# Estimates from a network trained on simulations for known or invented materials (not calculations)

[ML-r²SCAN] (120)-oriented FeMnCu₂S₄ surface (Pmn2₁): tensile surface stress averaged over directions = 0.00 N/m
[ML-r²SCAN+U] RhNiTeO₆ (P4₂nm), temp. 300 K: four phonon percent of heat carrying phonons scattering = 2.94
[ML-r²SCAN] Pb3S3(TeO6)(PO4)2 (P321): total infrared intensity = 20114 km/mol
[ML-HSE06] Ti7TcO16 (P21/m): predicted least direct gap = 2.51 eV